Estimates only: a machine-learned model predicted what each named method would give, and no value below is a calculation or measurement. Some random noise has been added.

The short answer is that the estimated HSE06 binding energy (separated minus paired, all defects neutral) for a single Ta interstitial and an extra Pd atom between lattice sites side by side in WSe2 (P63/mmc) is 0.45 eV.
The entry for InGaAs2 (P-4m2) containing the O_As substitutional defect and an extra vanadium atom between lattice sites as nearest neighbours records the estimated HSE06 neutral-state binding energy as about 1.40 eV.
As for interstitial Mo paired with Pt at an interstitial site at nearest-neighbour distance in ZnTe, the pair dissociation energy (energy needed to split the neutral pair into isolated neutral defects) with estimated HSE06 comes out at 1.2 eV.
Question: For Sc at a site normally held by Si directly beside P at a site normally held by Si in Si3N4, what is the pair stabilization energy (energy saved by combining two neutral defects into a neutral complex) in estimated HSE06? Answer: 4.8 eV.
Modelling a defect pair in zinc-blende InP with an extra Ni atom between lattice sites next to one Ru atom in an interstitial position with estimated HSE06, one finds that the pair binding energy (energy of the isolated neutral defects minus that of the neutral pair) is 1.3 eV.
At the estimated HSE06 level, the binding energy (drop in energy from two distant neutral defects to one neutral pair) for monolayer MoTe2 with a single Ti adatom sitting right next to S at a site normally held by Mo is 3.27 eV.
With estimated HSE06, the neutral-pair binding energy for an extra N atom between lattice sites and one N atom in an interstitial position in adjacent positions in the Al2O3 (C2/m) lattice is 3.73 eV.
Estimated HSE06 puts the binding energy (energy released when two neutral defects form a neutral pair) for the nearest-neighbour pair of substitutional P on the O site and one O atom in an interstitial position in bixbyite Y2O3 at about 2.6 eV.
Estimated pairing energy (isolated neutral defects minus neutral pair, positive if bound) for 3C-SiC with the Ru interstitial sitting right next to interstitial Mo (estimated HSE06): 2.9 eV.
Estimated pair stabilization energy (energy saved by combining two neutral defects into a neutral complex) for one Al atom in an interstitial position with an extra Sc atom between lattice sites as its nearest neighbour in CeO2 (estimated HSE06): about 0.63 eV.
The estimated HSE06 prediction for the defect-pair binding energy of the nearest-neighbour pair of Nb at a site normally held by Si and the Zr monovacancy in ZrSiO4 (I41/amd) (remark: all defects neutral) is 5.6 eV.
The predicted defect-pair binding energy for the 1NN complex of Cl at an interstitial site with Re occupying one Cu site in cuprite Cu2O (remark: all defects neutral), using estimated HSE06, is about 2.1 eV.
The estimated HSE06 pair dissociation energy (energy needed to split the neutral pair into isolated neutral defects) for C on the O sublattice paired with one Ti atom in an interstitial position at nearest-neighbour distance in LaAlO3 is about 5.5 eV.
Turning to the first-neighbour pair formed by the Mo_i defect and the Cr-on-Al substitution in rhombohedral LaAlO3, the estimated HSE06 neutral-pair binding energy (positive when the pair is more stable than its separate neutral parts) amounts to about 2.1 eV.
For Sc on the La sublattice with an interstitial Ag atom as its nearest neighbour in La2O3 (remark: all defects neutral), we find the estimated HSE06 defect-defect binding energy to be 0.72 eV.
The estimated HSE06 number for the defect-pair binding energy of the N interstitial and substitutional Ge on the Zn site on neighbouring sites in InGaZnO4 (P2/m) (remark: all defects neutral) is 2.35 eV.
